Estimates for ideal, clean interfaces

crystal; theory; work of separation [J/m²]
tetragonal CuAu(001)/hexagonal RhTe(10-10) interface; ML-predicted r²SCAN+rVV10; 1.93
hexagonal VP(10-10)/cubic VTc(111) interface; ML-predicted r²SCAN+rVV10; 4.22